Estimated by a model fitted to DFT

We ran surrogate HSE06 on the P-S pair (PSi–SO) in α-quartz silica in P3$_2$21 and found that its E$_b$ (positive if bound) for P$_{Si}$[+] + S$_{O}$[+] -> (P$_{Si}$–S$_{O}$)[2+] is -1.28 eV.